Properties predicted by machine learning for materials that may not exist (not calculations)

[ML-DFT-r2SCAN] Fe2Ni16AsP (space group I4/mmm): B_0 = 211 GPa
[ML-DFT-HSE06] melt-quenched amorphous Al₀.₄₉Si₀.₂₇Y₀.₁₅Sr₀.₀₉O₁.₅₉ (remark: a learned potential made the glass): predicted band gap (tail states included) = 5.46 eV
[ML-r2SCAN on a learned potential's paths] cubic SrCu₄Ge₁₂ (space group Im3̄), germanium diffusing interstitially, path: the easiest: migration energy ΔE_m = 0.32 eV
[ML-r2SCAN+rVV10] cubic BP(110)/post-perovskite CaPtO₃(110) interface (remark: this method failed a lab check): W_sep = 2.95 J m-2
[ML-DFT-r2SCAN] monoclinic Ga₈CuAg₃Ir (space group P2/m): predicted bandgap = 0.00 eV
[ML-DFT-r2SCAN] tetragonal NpTi₂Ag₆Te₂PtSe₈ (space group P4̄m2): formation enthalpy = -0.63 eV atom⁻¹
[ML-DFT-r2SCAN] Ba3Mg7In6Ru3W (space group P3m1): plasma frequency ω_p = 2.57 eV
[ML-r2SCAN+rVV10] two-layer SiAs (remark: this method failed a lab check): work of separation W_sep = 0.257 J m-2
[ML-DFT-HSE06] monoclinic SrCa₄P₈ (space group C2/m), C_{P} center (remark: further charges may be stable): (−/0) acceptor level above the valence band = 0.68 eV
[ML-r2SCAN+rVV10] Re3HSe4 (space group C2/m) (remark: without LO-TO splitting): maximum zone-center phonon frequency (no LO-TO splitting) = 1100 1/cm
[ML-DFT-r2SCAN] orthorhombic CdTi₂O₃ (space group Pnma), (001)-oriented surface: surface formation energy = 0.72 J m-2
[ML-DFT-r2SCAN] W (space group Im-3m), dilute V solute: ΔH_sol (elemental solute reference) = -0.37 eV